Surrogate-model predictions

With ML-predicted HSE06, we obtain for the Li_Ga-Si_Zn pair in InGaZnO4 (P2/m) (an ordered alloy) a neutral complex dissociation energy of 5.7 eV.
Calculations on a nearest-neighbor pair of substitutional F on the C sublattice and Al replacing a Si atom in 4H-SiC with ML-estimated HSE06 yield a binding energy (positive if they attract) (Fermi level at the conduction band's bottom) of 0.99 eV.
Calculations on N on P's site next to interstitial Li in zinc-blende GaP (F-43m) with ML-predicted HSE06 yield a binding energy (positive if they attract) (between neutral defects) of -0.03 eV.
With ML-predicted HSE06, we obtain for the Co_i-H_i pair in wurtzite BeO a binding energy of the +2 complex of -0.34 eV.
Calculations on the 1NN complex of the Ba_Zr substitutional defect with a single Li atom replacing Zr in HfZrO4 (Pc) (an ordered alloy) with estimated HSE06 yield a fixed-charge binding energy for Ba_Zr(0) + Li_Zr(0) → Ba_Zr–Li_Zr(0) of 1.95 eV.
Calculations on Ga on Ge's site next to interstitial Li in quartz-type GeO2 with surrogate HSE06 yield a binding energy (positive if they attract) (Ga_Ge(0) + Li_i(+1) → Ga_Ge–Li_i(+1)) of 0.34 eV.
Calculations on the Mn_Al-Co_i pair in wurtzite AlN with ML-HSE06 yield an association energy for Mn_Al(-1) + Co_i(+1) → Mn_Al–Co_i(0) of 1.11 eV.
Calculations on As on Ga's site next to interstitial Be in zinc-blende GaAs (F-43m) with ML-HSE06 yield a binding energy (positive if they attract) (between neutral defects) of 1.14 eV.
Calculations on a nearest-neighbor pair of a Cl interstitial and Li substituting for W in 2H-WS2 (P63/mmc) with ML-estimated HSE06 yield a binding energy (positive if they attract) (Fermi level at the valence band's top) of 1.88 eV.
Calculations on the N_F-Co_i complex in fluorite CaF2 with ML-predicted HSE06 yield an energy gain upon N_F(+3) + Co_i(+2) → N_F–Co_i(+5) of -1.9 eV.
With ML-predicted HSE06, we obtain for the first-neighbour pair formed by Zr occupying one Sn site and one Nb atom in place of a host Sn atom in rutile SnO2 a binding energy at E_F = mid-gap of 0.17 eV.
With ML-predicted DFT-HSE06, we obtain for N on Si's site next to interstitial vanadium (V, which isn't a vacancy) in diamond cubic Si (Fd-3m) a pairing energy (positive if bound) for neutral pair from neutral constituents of 2.32 eV.
With estimated HSE06, we obtain for the nearest-neighbour pair of substitutional Nb on the Zr site and a single K interstitial in monoclinic ZrO2 (P21/c) a binding energy (positive if they attract) (Nb_Zr(-1) + K_i(+1) → Nb_Zr–K_i(0)) of 0.48 eV.
Calculations on a nearest-neighbor pair of a N_Sb substitution and Cu at a Ga site in zinc-blende GaSb with ML-predicted HSE06 yield an energy gain upon Cu_Ga(-1) + N_Sb(0) → Cu_Ga–N_Sb(-1) of 0.22 eV.
Calculations on a defect pair of an interstitial Cu atom and an interstitial vanadium atom in alpha-quartz SiO₂ (P3₂21) with estimated HSE06 yield a pairing energy (neutral pair from neutral constituents, isolated defects minus complex) of 2.79 eV.
With estimated HSE06, we obtain for a Re atom occupying a Mo site next to a Sr_Mo substitution in 2H-MoS2 (P63/mmc) a binding energy (positive if they attract) (Re_Mo(+1) + Sr_Mo(-2) → Re_Mo–Sr_Mo(-1)) of 0.98 eV.
With ML-estimated HSE06, we obtain for C on Ga's site next to Sn on Ga's site in β-Ga2O3 a defect-pair binding energy for C_Ga(+2) + Sn_Ga(+1) → C_Ga–Sn_Ga(+3) of -0.52 eV.
Calculations on Cd in place of one In atom next to Si in place of one P atom in ZB InP with estimated HSE06 yield a binding energy of the pair in charge state -2 of -0.45 eV.
Calculations on a complex of barium substituting for silicon and a scandium atom occupying a silicon site in β-Si3N4 (P63/m) with ML-HSE06 yield a binding energy (positive if they attract) (Ba_Si(+1) + Sc_Si(-1) → Ba_Si–Sc_Si(0)) of 0.97 eV.
Calculations on a complex of a niobium atom occupying an aluminum site and substitutional phosphorus on the oxygen sublattice in θ-Al2O3 with estimated HSE06 yield a binding energy (positive if they attract) (between neutral defects) of 2.57 eV.
Calculations on Ag on the Zn sublattice immediately neighbouring one Sn atom in place of a host Zn atom in zinc-blende ZnS with ML-predicted HSE06 yield a pair binding energy at total charge -1 of 0.22 eV.
Calculations on Ga at an O site beside an Al atom occupying a Zn site in wurtzite ZnO with estimated HSE06 yield a binding energy when E_F lies at the conduction band's bottom of 0.75 eV.
Calculations on a Li_i interstitial beside interstitial Cr in alpha-SnO with estimated HSE06 yield a complex binding energy for total charge +1 of 0.34 eV.
With surrogate HSE06, we obtain for a complex of C on the As sublattice and Mg occupying one In site at nearest-neighbour separation in In0.5Ga0.5As, with In and Ga in alternate (001) planes (the real alloy is mostly random) a binding energy (positive if they attract) (C_As(-1) + Mg_In(-1) → C_As–Mg_In(-2)) of -0.34 eV.